Learned estimates of DFT results for known or invented materials.

| Compound | Symmetry | System | Theory | Remark | Result |
|---|---|---|---|---|---|
| YLu$_6$ScO$_{12}$ | Ia$\bar{3}$ | (332) face, from the bulk band edges | ML-HSE06 | - | valence band maximum below the vacuum level 6.35 eV |
| Rb2Ni2TeO6 | C2/m | - | ML-r2SCAN+U | without LO-TO splitting | highest optical phonon frequency at Γ 625 cm^-1 |
| Y$_2$Zr$_2$O$_5$S$_2$ | I4/mmm | (103) face | ML-r2SCAN | - | surface energy per unit area 1.11 J/m2 |
| BiSc$_{0.75}$Al$_{0.25}$O$_3$/Ba$_{0.5}$Pb$_{0.5}$Hf$_{0.75}$Ti$_{0.25}$O$_3$ interface on a (001) PbTiO$_3$ substrate | - | - | an ML model of a dielectric-dependent hybrid + SOC | this method failed a lab check | band offset CBM(Ba$_{0.5}$Pb$_{0.5}$Hf$_{0.75}$Ti$_{0.25}$O$_3$) − CBM(BiAl$_{0.25}$Sc$_{0.75}$O$_3$) -0.12 eV |
| SiO$_2$-GeO$_2$-Ta$_2$O$_5$ glass (molar ratio 65.2:26.1:8.7) | - | - | ML-r2SCAN | a learned potential made the glass | static relative permittivity 5.47 |
| NbN on Ge(001) | - | - | ML-r2SCAN with HSE06 band edges | this method failed a lab check | n-type barrier height 0.72 eV |
| Sm$_3$VO$_7$ | P2$_1$/c | europium dopant on a vanadium site (Eu$_{\mathrm{V}}$) | ML-r2SCAN with HSE06 band edges | further charges may be stable; 4f levels left out | charge-state transition level (+/0) referenced to the VBM 0.76 eV |
| WNi$_2$Pt$_6$ | C2/m | (100) face | ML-r2SCAN | - | work function 5.17 eV |
| Cd$_2$GeO$_4$ | I$\bar{4}$ | - | ML-r2SCAN+rVV10 | - | CBM effective mass 0.256 m₀ |
| MgO-Ta$_2$O$_5$-Y$_2$O$_3$ glass (molar ratio 68.4:27:4.6) | - | - | an ML model of a learned potential | - | density 5.73 g/cc |
| Mg$_2$LaGa$_3$HfSi$_2$O$_{14}$ | C2 | - | ML-HSE06 | - | low-frequency dielectric constant 14.3 |
| La$_6$PtS$_5$ | C2/m | - | ML-r2SCAN+rVV10 | - | ΔE$_f$ -2.26 eV atom⁻¹ |
| Li$_2$Sn$_3$Si$_3$O$_{10}$ | C2/c | (11$\bar{1}$) face | ML-r2SCAN | - | valence band maximum below the vacuum level 5.54 eV |
| Ta$_3$Mo$_2$Zn | P4/mmm | - | ML-r2SCAN | - | shear modulus μ 75 GPa |
| CdSnPtC4N6 | P42/mcm | - | ML-r2SCAN | - | low-frequency dielectric constant 8.9 |
| Ba$_2$BiSbO$_6$(10$\bar{1}$4) (R$\bar{3}$) grown on Cu$_3$VS$_4$(110) (P$\bar{4}$3m) | - | - | ML-r2SCAN+rVV10 | this method failed a lab check | work per unit area to separate the interface into two free surfaces 0.94 J/m2 |
| LaFeF6 | R-3 | - | ML-r2SCAN+U | - | ΔE$_f$ -3.53 eV atom⁻¹ |
| P63/mmc Zr2InN(0001) on F-43m GaAs(111)B | - | - | ML-r2SCAN+rVV10 | this method failed a lab check | work per unit area to separate the interface into two free surfaces 3.50 J/m2 |
| Re(0001) in contact with Ti-ended aluminium diboride-type TiB$_2$(0001) | - | - | ML-r2SCAN+rVV10 | this method failed a lab check | reversible work per unit area to separate the interface into two free surfaces 5.65 J/m2 |
| Ba$_4$Sr$_2$Al$_3$In$_9$Au$_{12}$ | P$\bar{4}$m2 | (111) face | ML-r2SCAN | - | work function 3.41 eV |
| Sr$_2$IrO$_5$ | Pnma | (101) face | ML-r2SCAN | - | valence band maximum below the vacuum level 4.42 eV |
| Zn$_{0.625}$Hg$_{0.375}$S/Sn$_{0.03125}$Si$_{0.96875}$ interface on a (001) Si$_{0.75}$Ge$_{0.25}$ substrate | - | - | ML-HSE06 + SOC | this method failed a lab check | band offset CBM(Si$_{0.96875}$Sn$_{0.03125}$) − CBM(Hg$_{0.375}$Zn$_{0.625}$S) 0.21 eV |
| BeB$_{12}$C$_2$ | R$\bar{3}$m | - | ML-HSEsol | without LO-TO splitting | highest optical phonon frequency at Γ 1387 cm^-1 |
| AgGa8Al2 | P4/mmm | - | ML-r2SCAN | - | Drude plasma frequency 8.53 eV |